monoclinic Tb2Sc2InSiO(100) surface (C2/m)
functional: ML-RPBE
adsorption energy of N by RPBE: -1.35 eV

xenotime-type HoAsO4
functional: ML-hybrid DFT (HSE06)
formation energy: -2.53 eV/atom